Estimated by a model fitted to DFT

orthorhombic Si2N2O, Mg on Si's site next to a vacancy of N by ML-HSE06 => neutral complex dissociation energy 4.66 eV
Ge, +2 state of the interstitial Cu atom, diamond-cubic by ML-r2SCAN => migration barrier 0.22 eV
cubic In2O3, Sn at a site normally held by In directly beside S at a site normally held by O by ML-HSE06 => binding energy for E_F pinned at mid-gap -0.5 eV
theta-Al2O3 [C2/m], Na on the Al sublattice directly beside As occupying one Al site by ML-HSE06 => binding energy of the complex formed via As_Al(+2) + Na_Al(0) → As_Al–Na_Al(+2) 0.56 eV
Ga2O3 [C2/m], Na migration by the vacancy mechanism, β-phase, on Ga's site, paired with a vacancy of Ga, charge -5 by ML-estimated r2SCAN => long-range migration barrier 1.93 eV
rutile SnO2, La on Sn's site next to interstitial Cu by estimated HSE06 (remark: shallow levels aren't counted) => transition level above valence band (+1/0) 1.97 eV
β-Si3N4, one Li atom in an interstitial position immediately neighbouring Ge on the Si sublattice by ML-HSE06 => energy released by the reaction Ge_Si(-2) + Li_i(-1) → Ge_Si–Li_i(-3) 0.11 eV
silicon, interstitial Cl next to interstitial Cu by estimated HSE06 => binding energy of the pair in charge state +1 0.51 eV
4H-SiC, aluminum at a carbon site next to aluminum in place of one carbon atom by ML-estimated HSE06 (remark: shallow levels aren't counted) => energy of the 0/-1 transition below the conduction band bottom 1.31 eV
crystalline InGaZnO4, with Ga and Zn ordered in rows, Y on Ga's site next to a vacancy of O by ML-predicted HSE06 (remark: shallow levels aren't counted) => CBM-referenced depth of ε(+2/0) 0.41 eV
zinc-blende ZnS, interstitial Ni next to C substituting for Zn by surrogate HSE06 => binding energy at E_F = the valence band's top -1.03 eV
CdTe [F-43m], interstitial Sn diffusion, zinc-blende, charge 0 by ML-predicted HSE06 => migration energy 0.63 eV
cubic C [No. 227], substitutional vanadium dopant neighboring an interstitial Ni atom by ML-estimated HSE06 hybrid DFT => E_bind (vanadium_{C}^+ + Ni_{i}^0 → (vanadium_{C}–Ni_{i})^+, positive if bound) 1.39 eV
zinc-blende GaP, complex of the B-on-Ga substitution and the B-on-Ga substitution at nearest-neighbour separation by ML-estimated HSE06 => binding energy (positive if they attract) (Fermi level at mid-gap) -0.16 eV
litharge-type SnO, nearest-neighbor pair of a Te atom occupying an O site and an As atom occupying a Sn site by ML-HSE06 => binding energy when E_F lies at mid-gap 0.4 eV
wurtzite ZnO, Sr substituting for Zn adjacent to one Si atom in place of a host O atom by ML-HSE06 => fixed-charge binding energy for Si_O(0) + Sr_Zn(0) → Si_O–Sr_Zn(0) -0.15 eV
monoclinic HfO2 [P21/c], Mn on the Hf sublattice and Ba on the Hf sublattice side by side by ML-predicted HSE06 => binding energy (Fermi level at the conduction band's bottom) -0.95 eV
monoclinic ZrO2 [P21/c], interstitial H next to a N_i interstitial by surrogate HSE06 => binding energy for H_i(-1) + N_i(-2) → H_i–N_i(-3) -0.13 eV
hexagonal La2O3, C on O's site next to Ga on O's site by surrogate HSE06 => binding energy for all-neutral constituents 2.48 eV
wurtzite AlN, Cd on the Al site next to a P_Al substitution by ML-HSE06 (remark: shallow levels aren't counted) => transition level above valence band (+1/-1) 4.37 eV
rock-salt TaC, F_Ta + V_Ta complex by ML-r2SCAN => long-range migration barrier 4.11 eV
alpha-quartz GeO2, B on the Ge site next to Mg substituting for Ge by ML-estimated HSE06 (remark: shallow levels aren't counted) => -1/-2 ionization level above the VBM 3.3 eV
2H-MoS2 [P63/mmc], extra, interstitial Cu atom beside substitutional Re on the Mo sublattice by ML-estimated HSE06 => fixed-charge binding energy for Re_Mo(0) + Cu_i(+1) → Re_Mo–Cu_i(+1) 0.1 eV
zinc-blende SiGe, F_Si-O_Si complex, an ordered alloy by ML-HSE06 => binding energy for E_F pinned at mid-gap 1.43 eV